Task: estimate the ML-r2SCAN+U result for monoclinic CrZrF$_{5}$ (C2/c, monoclinic).
Answer: hole mass 8.1 m_e

Task: estimate the ML-r2SCAN+U result for monoclinic La$_{4}$Cu$_{3}$WO$_{12}$ (P2$_{1}$/c, monoclinic).
Answer: hole mass 5.0 m_e

Task: estimate the ML-r2SCAN+rVV10 result for monoclinic NaMgBO$_{3}$ (C2/c, monoclinic).
Answer: hole mass 2.78 m_e

Task: estimate the ML-DFT (r2SCAN) result for Ce2O2S (P-3m1).
Answer: hole mass 23.1 m_e

Task: estimate the ML-r2SCAN+rVV10 result for triclinic C$_{20}$H$_{24}$N$_{2}$ (P$\bar{1}$, triclinic).
Answer: hole mass 6.1 m_e

Q: What does ML-DFT (r2SCAN) give for monoclinic PtGeSe$_{4}$ (P2/c, monoclinic)?
A: The hole mass is 0.72 m_e.

Q: What does ML-r2SCAN+rVV10, averaged at 300 K give for triclinic Sr$_{3}$Zr$_{2}$O$_{5}$S$_{2}$ (P$\bar{1}$, triclinic)?
A: The mean hole mass is 1.33 mₑ.

Task: estimate the ML-r2SCAN+rVV10 result for Na2B12PdI13Br4 (#1).
Answer: hole mass 3.8 m_e

Task: estimate the ML-r2SCAN+U result for Pr2Fe3CuNiPdO12 (P-1).
Answer: hole mass 2.70 m_e

Q: What does ML-r2SCAN+rVV10 give for K3Na4TlAg8Te2Se6 (P-3m1)?
A: The hole mass is 0.50 m_e.

Task: estimate the ML-DFT (r2SCAN) result for monoclinic K$_{5}$H$_{3}$S$_{5}$O$_{14}$ (C2/m, monoclinic).
Answer: hole mass 14.3 m_e

Q: What does ML-DFT (r2SCAN) give for monoclinic Ca$_{2}$DyNbO$_{6}$ (C2/m, monoclinic)?
A: The hole mass is 2.47 m_e.